Neural-network predictions.

Calculations on the a-Ge0.6Zr0.4O2/4H-SiC interface with ML-r²SCAN with hybrid band edges (remark: a learned potential made the glass; this method failed a lab check) yield a conduction band discontinuity ΔEc (positive if higher in Ge0.6Zr0.4O2) of 0.50 eV.
Calculations on the (110) surface of Zr4Al2S (I-42d) with an ML model of the study of adsorption in HSE06 (starting from r²SCAN+D4's structures) yield a H adsorption energy (HSE06) of -1.17 eV.
Calculations on the Ga0.75Al0.25As/AlP0.1875As0.8125 interface grown on GaSb(001) with ML-HSE06 + SOC (remark: this method failed a lab check) yield a valence band discontinuity ΔEv (positive if higher in Al0.25Ga0.75As) of 0.42 eV.
Calculations on the Al0.5625In0.4375As/Zn0.9375Hg0.0625Se interface grown on Si0.78125Ge0.21875(001) with ML-HSE06 + SOC (remark: this method failed a lab check) yield a conduction band discontinuity ΔEc (positive if higher in Hg0.0625Zn0.9375Se) of -0.17 eV.